Task: estimate the ML-r²SCAN result for Ca2ScF7 (P1).
Answer: hole mass 18.8 m_e

Q: What does an ML model of the study of adsorption in HSE06 (starting from r2SCAN's structures) give for a (111) slab of ZnCu₂Sb (Pmma)?
A: The adsorption energy of C by HSE06 is 4.04 eV.

Task: estimate the ML-r2SCAN+rVV10 result for monolayer PtSe2 on Hf(10-10).
Answer: unrelaxed work of separation 4.55 J/m²

Q: What does ML-HSE give for Ca₃Na₃IO₈ (R3̄m)?
A: The electronic permittivity is 2.85.

Task: estimate the ML-r2SCAN+rVV10 with HSE06 band edges result for the BaO-terminated BaTiO₃(001)–Na(110) interface.
Answer: electron barrier 0.34 eV

Task: estimate the ML-r2SCAN+rVV10 with HSE06 band edges result for the BaSO₄(100)–Sn(100) interface.
Answer: electron barrier 3.24 eV

Task: estimate the ML-HSE result for a (100) slab of RuO₂ (P2₁/c) (from the bulk band edges).
Answer: ionization energy 6.79 eV

Task: estimate the ML-r²SCAN result for Mg2Y on Ge(001).
Answer: interface energy -1.07 J/m²

Q: What does ML-RPBE give for the (211) surface of YLi3Te4 (Pm-3n)?
A: The adsorption energy of OH by RPBE is -0.35 eV.

Q: What does ML-r2SCAN with HSE06 band edges give for TiAl on AlN(10-10) (remark: this method failed a lab check)?
A: The electron barrier is 2.53 eV.

Task: estimate the ML model of a learned potential result for amorphous Ga₄Ge₆₄Se₂₄Si₂Te₆.
Answer: density 4.81 g/cm³

Task: estimate the ML-r2SCAN+rVV10 result for La2GdTh2AlTe14 (Cc) (temperature: 300).
Answer: mean lattice thermal conductivity with one isotope of each element at 300 K by the Boltzmann equation in r2SCAN 0.68 W/(m K)